Q: What does ML-r2SCAN+rVV10 give for amorphous Zr-Pb-O (cation ratio Zr:Pb = 55:45) (remark: a learned potential made the glass)?
A: The Young's modulus is 60 GPa.